Surrogate-model predictions

monoclinic Pd7Se2 (100)/cubic MgPd (100) by estimated r2SCAN+rVV10 => work of separation 2.71 J/m²
orthorhombic CaTi2O4 (001)/cubic CeO2 (110) by estimated r2SCAN+rVV10 (remark: this method failed a lab check: work of separation) => work of separation 2.1 J/m²
hexagonal TiB2 (0001)/tetragonal GeO2 (100) by estimated r2SCAN+rVV10 (remark: this method failed a lab check: work of separation) => work of separation 5.14 J/m²
orthorhombic NiSi (111)/hexagonal Co (0001) by estimated r2SCAN+rVV10 => work of separation 4.28 J/m²
cubic Li2Te (111)/cubic InP (110) by estimated r2SCAN+rVV10 => work of separation 0.46 J/m²
A15 Cr3Si (100)/tetragonal AuI (001) by estimated r2SCAN+rVV10 (remark: this method failed a lab check: work of separation) => work of separation 1.24 J/m²
hexagonal MoSe2 (0001)/tetragonal K2HgO2 (001) by estimated r2SCAN+rVV10 => work of separation 0.25 J/m²
hexagonal Mo2GaC (0001)/cubic PrH2 (110) by estimated r2SCAN+rVV10 => work of separation 2.68 J/m²
monoclinic Cu6Sn5 (100)/monoclinic TaSe3 (001) by estimated r2SCAN+rVV10 => work of separation 0.82 J/m²
hexagonal Sr (0001)/trigonal Er2O2Se (0001) by estimated r2SCAN+rVV10 (remark: this method failed a lab check: work of separation) => work of separation 1.13 J/m²
hexagonal MgB2 (10-11)/cubic KZnF3 (100) by estimated r2SCAN+rVV10 (remark: this method failed a lab check: work of separation) => work of separation 1.43 J/m²
P4/mmm FePt(100) on F-43m ZrCoBi(110) by estimated r2SCAN+rVV10 (remark: this method failed a lab check: work of separation) => work of separation 3.05 J/m²